Properties predicted by machine learning (not first-principles results).

With ML-r2SCAN+U, we obtain for Co2(OH)3Br (space group C2/m) (remark: without LO-TO splitting) a highest Γ-point phonon frequency of 3775 1/cm. Calculations on K2Pt3O4 (space group Fmmm) with ML-r2SCAN+rVV10 (remark: without LO-TO splitting) yield a highest Γ-point phonon frequency of 640 1/cm. With ML-r2SCAN, we obtain for Na2BO2(OH) (space group Pnma) (remark: without LO-TO splitting) a highest Γ-point phonon frequency of 2916 1/cm. With ML-r2SCAN, we obtain for BaFeGe (space group P63/mmc) (remark: without LO-TO splitting) a highest Γ-point phonon frequency of 221 1/cm. Calculations on Sr2Y2Se5 (space group Pbam) with ML-r2SCAN (remark: without LO-TO splitting) yield a highest Γ-point phonon frequency of 223 1/cm. With ML-r2SCAN, we obtain for CuWTe (space group Pnma) (remark: without LO-TO splitting) a highest Γ-point phonon frequency of 238 1/cm. Calculations on Ca4ZrN4 (space group P-1) with ML-r2SCANh (remark: without LO-TO splitting) yield a highest Γ-point phonon frequency of 686 1/cm. Calculations on BaTeO3·H2O (space group P21/c) with ML-r2SCAN+rVV10 (remark: without LO-TO splitting) yield a highest Γ-point phonon frequency of 3426 1/cm.